* Ta2Se/single-layer ZrSe2 contact: ML-r2SCAN+rVV10 with HSE06 band edges (remark: this method failed a lab check) Schottky barrier Φn 0.2 eV
* NiAl(110)/single-layer ZrSe3 contact: ML-r2SCAN+rVV10 with HSE06 band edges (remark: this method failed a lab check) Schottky barrier Φn 0.2 eV
* Y(0001)/single-layer Sb2Te3 contact: ML-r2SCAN+rVV10 with HSE06 band edges (remark: this method failed a lab check) Schottky barrier Φn -0.1 eV
* monolayer α-In2Se3 (tetrahedral In down) on Ta2Se: ML-r2SCAN+rVV10 with HSE06 band edges (remark: this method failed a lab check) Schottky barrier Φn 0.1 eV
* ZrTe2/single-layer BiOCl contact: ML-r2SCAN+rVV10 with HSE06 band edges (remark: this method failed a lab check) Schottky barrier Φn 0.3 eV
* HfSiS/single-layer Bi2Te3 contact: ML-r2SCAN+rVV10 with HSE06 band edges (remark: this method failed a lab check) Schottky barrier Φn -0.3 eV
* Ru(10-11)/single-layer PtS2 contact: ML-r2SCAN+rVV10 with HSE06 band edges (remark: this method failed a lab check) Schottky barrier Φn 1.4 eV
* RuAl(110)/single-layer phosphorene contact: ML-r2SCAN+rVV10 with HSE06 band edges (remark: this method failed a lab check) Schottky barrier Φn 0.4 eV